Surrogate-model predictions

Compound  Space group  System  Method  Result
cubic gallium(III) arsenide  -  tantalum substitutional on gallium adjacent to a gallium antisite on the arsenic site  estimated HSE06  Eb (> 0 is attractive) for Ga_As (q = -1) + Ta_Ga (q = +1) → (Ga_As-Ta_Ga) (q = 0) 1.66 eV
bixbyite In2O3  Ia-3  B on In's site next to Na on In's site  surrogate HSE06  Eb (> 0 is attractive) for B_In (q = +1) + Na_In (q = +1) → (B_In-Na_In) (q = +2) 0.92 eV